These calculated values have been blurred a little, so none is exact

Compound; Symmetry; Case; Functional; Remark; Result
ferroelectric orthorhombic HfO2; -; La on Hf's site next to Zr on Hf's site; approximate HSE06; -; transition level above valence band (0/-1) 0.93 eV
monoclinic ZrO2; P21/c; silicon in place of one zirconium atom beside substitutional niobium on the zirconium sublattice; approximate HSE06; -; transition level above valence band (+1/0) 4.38 eV
beta-Ga2O3; C2/m; Ge at a Ga site paired with N at an O site; approximate HSE06; -; energy of the +1/0 transition above the valence band top 1.62 eV
Si-I; -; C occupying one Si site directly beside an interstitial Cr atom; approximate HSE06; -; ε(+1/0) referenced to the valence band edge 0.67 eV
β-Si3N4; -; complex of a H_i interstitial and an extra, interstitial O atom; approximate HSE06; the host may rearrange around H_i–O_i(-1); position of the +1/-1 level above the VBM 1.44 eV
wurtzite GaN; -; 1NN complex of an extra N atom between lattice sites with a single C atom replacing Ga; approximate HSE06; -; thermodynamic +3/+2 level above the valence band 0.92 eV
orthorhombic Si2N2O; -; F in place of one O atom; approximate HSE06; -; ε(+1/-1) referenced to the valence band edge 3.42 eV
4H-SiC; P63mc; F_C-V_C complex; approximate HSE06; at or just beyond a band edge in HSE06; thermodynamic +4/+3 level above the valence band 0.39 eV